Surrogate-model predictions

cubic NaCl(110)/cubic LiBr(110) interface by ML-predicted r²SCAN+rVV10 -> work of separation 0.8 J/m²
R3m NiS(02-21) on Pm-3n Mo3Si(110) by ML-predicted r²SCAN+rVV10 -> work of separation 3.6 J/m²
tetragonal Nb5Te4(100)/trigonal SrSb2O6(10-11) interface by ML-predicted r²SCAN+rVV10 (remark: this method failed a lab check: work of separation) -> work of separation 0.8 J/m²
WC-type MoP(0001)/tetragonal BaS3(001) interface by ML-predicted r²SCAN+rVV10 (remark: this method failed a lab check: work of separation) -> work of separation 3.8 J/m²
tetragonal Ba2PbO4(001)/chalcopyrite AgInTe2(001) interface by ML-predicted r²SCAN+rVV10 -> work of separation 0.5 J/m²
Sb(0001) on LaInO3(010) (orthorhombic perovskite structure) by ML-predicted r²SCAN+rVV10 (remark: this method failed a lab check: a work of adhesion's change between two substrates) -> work of separation 1.2 J/m²
chalcopyrite CuAlTe2(110)/rhombohedral KTbS2(10-14) interface by ML-predicted r²SCAN+rVV10 -> work of separation 0.5 J/m²
hexagonal Re(10-11)/fergusonite NdNbO4(010) interface by ML-predicted r²SCAN+rVV10 (remark: this method failed a lab check: work of separation) -> work of separation 1.7 J/m²
cubic Nb3Sn(110)/orthorhombic ZrPtGe(100) interface by ML-predicted r²SCAN+rVV10 -> work of separation 4.2 J/m²
Sr(111)–TiAl-terminated antiperovskite-type Ti3AlN(111) interface by ML-predicted r²SCAN+rVV10 (remark: this method has passed no lab check, and failed one on pairs that react) -> work of separation 1.7 J/m²
Pa-3 ZnSe2(100) on Pm-3m SrTiO3(100) by ML-predicted r²SCAN+rVV10 -> work of separation 0.5 J/m²
Im-3m Cs(100) on Fm-3m Au(100) by ML-predicted r²SCAN+rVV10 -> work of separation 1.3 J/m²